crystal	method	remark	electron barrier from the first layer into the second [eV]
In0.5625Al0.0625Ga0.375As/In0.875Al0.125As0.75P0.25 heterojunction grown on GaAs(001)	ML-HSE06 with spin–orbit coupling	this method failed a lab check	0.06
In0.5Ga0.5As0.75P0.25/InAs1−xPx (x = 0.125) heterojunction grown on In0.5Al0.5As(001)	ML-HSE06 with spin–orbit coupling	this method failed a lab check	-0.25